Learned estimates of DFT results for possibly hypothetical materials:

| compound | symmetry | case | theory | remark | result |
|---|---|---|---|---|---|
| BP | F-43m | interstitial B | ML-hybrid DFT (HSE06) | further charges may be stable | transition level above valence band (0/-1) 1.63 eV |
| AgZnVCs₆O₇ | Cc, #9 | Ag-on-Zn antisite defect | ML-DD-RSH-CAM | further charges may be stable | transition level above valence band (+1/0) 1.67 eV |
| Sn₂Ir₃Ba | P6/mmm, #191 | - | ML-DFT (r2SCAN) | - | plasma frequency 4.81 eV |
| MgGa2TiO6 | R-3 | - | ML-DFT-PBEsol | - | shear modulus 84 GPa |
| Ti₃GeO₈ | C222, #21 | Ta incorporated on the Ti sublattice | ML-DD-RSH-CAM | further charges may be stable | transition level above valence band (+1/0) 4.56 eV |
| cubic RuSi(110)/L-Mg₂NF(101) | - | - | ML-r²SCAN+rVV10 | this method failed a lab check | work of separation 1.55 J/m² |
| Sr5In4Sn | P4/mmm | (213) surface | an ML model of the study of adsorption in HSE06 (starting from r²SCAN's structures) | - | adsorption energy of OH by HSE06 -1.64 eV |
| ScCoB3 | P21/m | (20-1) surface | ML-DFT (r2SCAN) | - | surface energy 2.50 J/m² |